Neural-network predictions for real and hypothetical materials (not simulated directly):

With ML-r²SCAN, we obtain for sodium fluorotitanate (Na₂TiF₆) (space group P4₂/mnm) an ion-clamped dielectric constant of 2.06.